Every entry in this file is a machine-learned estimate of what the listed functional would return, not a calculated or measured result. Some random noise has been added.

The estimated HSE data give the binding energy (positive if they attract) (between neutral defects) for the (Sc_i–Bi_W) defect complex in 2H-WS2 (P6_3/mmc) as 1.9 eV.
The estimated HSE E_b (positive = bound) for neutral pair from neutral constituents for the zirconium–nickel complex (Zr_Al–Ni_i) in wurtzite AlN is about 0.7 eV.
Modelling interstitial Cl next to interstitial Ti in 2H-WS2 (P63/mmc) with estimated HSE, one finds that the E_bind (neutral pair from neutral constituents, positive means attraction) is about 1.62 eV.
Density functional theory with estimated HSE puts the pair binding energy (energy of the isolated neutral defects minus that of the neutral pair) for C on the Se sublattice adjacent to an extra vanadium atom on the monolayer in single-layer MoSe2 at 2.3 eV.
The estimated HSE number for the binding energy (positive if they attract) (between neutral defects) of As on O's site next to Pd on In's site in bixbyite In2O3 (Ia-3) is about 0.0 eV.
The binding energy (positive if they attract) (between neutral defects) obtained with estimated HSE for an arsenic–sulfur defect pair (As_O–S_i) in rutile TiO2 (#136) is about 0.13 eV.
According to estimated HSE, the association energy (neutral pair from neutral constituents, energy cost of separating the pair) for an oxygen–titanium divacancy (VO–VTi) in rutile TiO2 (P42/mnm) equals 5.04 eV.
The E_bind (energy cost of separating the pair) for neutral pair from neutral constituents for Ag_Zn-W_i in cubic zinc sulfide, according to estimated HSE, is 3.4 eV.
The estimated HSE data give the pairwise binding energy for a single Cr adatom captured by the V_W defect in single-layer WS2 (remark: all defects neutral) as about 6.7 eV.
[estimated HSE] The binding energy (positive if they attract) (between neutral defects) for a F interstitial neighboring Sn substituting for Y in C-type Y2O3 is 3.9 eV.
